Throughout this document, values are a machine-learned model's estimates of what the named functional would produce, not calculations or measurements. Some random noise has been added.

[ML-r2SCAN] The best-site segregation energy for an interstitial Ni atom at the interface between TiSi and SiGe (110) (remark: an idealized interface) is -2.36 eV.
The ML-r2SCAN prediction for the segregation energy (best interface site versus semiconductor bulk, negative values favour pile-up) of one Pd atom in an interstitial position at the buried interface of Ni₂Ga₃-covered Si (001) (remark: an idealized interface) is -2.10 eV.
With exchange and correlation described by ML-r2SCAN, the dopant segregation energy (positive if the dopant prefers the semiconductor interior to every interface site) for the Ni_i defect located at the Si (111)/ErBi (relaxed from COD 1539423) boundary (remark: an idealized interface) is -1.4 eV.
For the dopant segregation energy (best interface site relative to the semiconductor interior, negative if the interface is preferred) of the Ag_i defect at an interface site in the a-Si₀.₆Ca₀.₄O₁.₁₆N₀.₂₉/SiGe (001) stack (remark: an idealized interface; a learned potential made the glass), ML-r2SCAN yields -1.4 eV.
The entry for one Cl atom in an interstitial position at the boundary between Si (110) and a film of Os (remark: an idealized interface) records the ML-r2SCAN segregation energy per dopant atom as -1.1 eV.
Method: ML-r2SCAN; property: segregation energy (energy change on moving the dopant from inside the semiconductor to its most stable interface site); structure: In at a site normally held by Ge at the plane of contact between Ca₅Si₃ and Ge (001) (remark: an idealized interface); value: about -0.9 eV.
Next is one W atom in an interstitial position at the plane of contact between ZrC and Si (111) (remark: an idealized interface), where ML-r2SCAN puts the best-site segregation energy at about -2.48 eV.
Property: minimum segregation energy (interface minus semiconductor interior, at the most favourable site); system: an extra Pt atom between lattice sites located at the Ge (111)/Ag (fcc) boundary (remark: an idealized interface); ML-r2SCAN value: about -1.2 eV.
Note that the ML-r2SCAN dopant segregation energy for interstitial H at the boundary between Ge (001) and a film of C₄₉-TiSi₂ (C49) (remark: an idealized interface) is about -1.7 eV.
Going by ML-r2SCAN, the solute segregation energy (energy with the dopant at its preferred interface site less that with it in the semiconductor) for an extra N atom between lattice sites at the interface that Si (001) forms with Pt₂Sn₃ (remark: an idealized interface) should be about -1.9 eV.
The ML-r2SCAN result for the segregation energy per atom (most stable interface position minus a position inside the semiconductor) of the YB₂/Si (001) heterointerface hosting a single Hf interstitial (remark: an idealized interface) is -2.6 eV.
The ML-r2SCAN value of the interface segregation energy (referenced to the dopant inside the semiconductor, negative if the best interface site attracts it) for an interstitial Zn atom at an interface site in the Pd₂Si/SiGe (110) stack (remark: an idealized interface) is -2.5 eV.
Note that the ML-r2SCAN minimum segregation energy (interface minus semiconductor interior, at the most favourable site) for Zn on the Si sublattice placed at the PtSn-on-Si (111) interface (remark: an idealized interface) is about -2.01 eV.
